Ca2ScGa2 [C2/c] by ML-r²SCAN → plasma frequency 2.1 eV
BaY₄Si₃O₁₃ [P2₁/m] by ML-DD-r²SCANH with spin-orbit coupling → predicted electronic band gap 8.1 eV
amorphous 74.2SiO₂-25.8La₂O₃ (mol%) by ML-r²SCAN (remark: a learned potential made the glass) → formation energy E_f -3.3 eV atom⁻¹
Sc3Zr4Ir4Ag3Y3Sb4 [C2] by ML-r²SCAN → predicted electronic band gap 0.0 eV
NiAl(110) on Sc2Si2O7(111) (thortveitite structure) by ML-r²SCAN+rVV10 with HSE06 band edges → n-SBH 2.0 eV
amorphous SiO₂/HfO₂ interface modified by an oxide layer of 75 at.% Mo and 25 at.% Ga on a cation basis by ML-r²SCAN (remark: a learned potential made the glass; this method failed a lab check; the HfO2 is largely crystalline) → gate threshold voltage shift -0.11 V
cubic YPt₂ (110)/cubic LaMg₂ (111) interface by ML-r²SCAN+rVV10 (remark: this method failed a lab check) → work per unit area to separate the interface into two free surfaces 3.1 J/m²
GaAs/Al0.625Ga0.375As0.5P0.5 on Al0.125Ga0.875P(001) by ML-HSE06+SOC (remark: this method failed a lab check) → VBO (GaAs − Al₀.₆₂₅Ga₀.₃₇₅As₀.₅P₀.₅) 0.7 eV
AgTaO₃/YInO₃ heterojunction, (001) orientation, at the in-plane lattice constant of NaTa₀.₂₅Nb₀.₇₅O₃ by an ML model of a dielectric-dependent hybrid+SOC (remark: this method failed a lab check) → CBO (YInO₃ − AgTaO₃) 1.3 eV
C₁₃H₁₄OS [P1̄] by ML-r²SCAN (remark: without LO-TO splitting) → maximum zone-center phonon frequency (no LO-TO splitting) 3149 cm^-1
a-HfSiO₄/crystalline PtCr interface by ML-r²SCAN (remark: a learned potential made the glass; this method failed a lab check) → effective workfunction Φ_eff 4.9 eV
a-HfO₂/Mo₃V interface by ML-r²SCAN (remark: a learned potential made the glass; this method failed a lab check) → effective workfunction Φ_eff 3.8 eV
Rb₃BrF₂ [Immm], rubidium–bromine anti-site defect pair, charge: 0 by ML-r²SCAN → site-exchange energy for two neighboring atoms 4.0 eV
intermetallic LiPdSn₄ [I4/mcm], (103) slab by ML-r²SCAN+rVV10 → work function φ 4.0 eV
ruthenium (Ru) [P6₃/mmc], dilute limit of Cr doping by ML-r²SCAN → heat of solution ΔH_sol from the pure element 0.2 eV
AcThO₂N [P3̄m1] by ML-r²SCAN+rVV10 → bulk modulus K 140 GPa